ML-r2SCAN+U predicts that Cu2SiTi2S8 (C2/m) (remark: without LO-TO splitting) has a top zone-centre optical mode of 478 1/cm.
ML-DFT-PBEsol gives Y4Se3S2(31-2) surface (C2/m) a surface energy γ of 0.53 J m⁻².
ML-DFT-r2SCAN gives Sr2Mg12Ga7 (P-3) a plasma energy ħω_p of 3.67 eV.
ML-DFT-r2SCAN predicts that Al and Ti on each other's sites in Co2TiAl (Fm-3m) (charge: 0) has an energy required to interchange two atoms on nearby lattice sites of 1.52 eV.
an ML model of a dielectric-dependent hybrid + spin-orbit coupling gives BaTiO3/SrHfO3 on SrTiO3(001) (remark: this method failed a lab check) a conduction band offset E_c(second layer) − E_c(first layer) of 2.35 eV.
ML-HSE06 + spin-orbit coupling gives the junction between Si and ZnMgSe (93.75% Zn) on a (001) Si0.25Ge0.75 substrate (remark: this method failed a lab check) a conduction band offset E_c(second layer) − E_c(first layer) of 0.59 eV.
ML-DFT-r2SCAN predicts that Sr2PtZn (P2_1/m) has a plasma energy ħω_p of 3.58 eV.
ML-r2SCAN on a learned potential's paths gives interstitial Cr diffusion in Cr3Al (P4_2/n) (path: the easiest) a migration barrier of 0.50 eV.
ML-r2SCAN+rVV10 predicts that a v_P[0] center in KP3 (R3) (phosphorus chemical potential at its upper limit) has a formation enthalpy of 0.96 eV.
ML-r2SCAN+U gives Te2In2O7 (Fd-3m) (T/K = 300) a lattice contribution to thermal conductivity in the isotopically pure limit of 1.84 W m-1 K-1.
ML-r2SCAN+rVV10 gives Cmc21 Cs2S3(110) on I4/mmm SrO2(001) (remark: this method failed a lab check) a work of separation W_sep of 0.26 J m⁻².
an ML model of a learned potential predicts that glassy Al0.52Mg0.44Si0.04O1.3 has a density of 2.85 g/cm3.
ML-DFT-r2SCAN predicts that glassy silicon yttrium oxynitride (Si0.79Y0.21O1.111N0.523) (remark: a learned potential made the glass) has a static dielectric constant ε_0 of 8.4.
ML-DFT-r2SCAN gives Ge as a dilute alloying solute in Si (I4_1/amd) an enthalpy of dissolution of the solute from its elemental form of 0.25 eV.
ML-r2SCAN+U predicts that Cu2MnO2F (P-1) has a conduction-band effective mass of 1.76 m_0.
ML-DFT-r2SCAN predicts that melt-quenched amorphous W0.62Hf0.19Ta0.19 (remark: a learned potential made the glass) has a density of 16.36 g/cm3.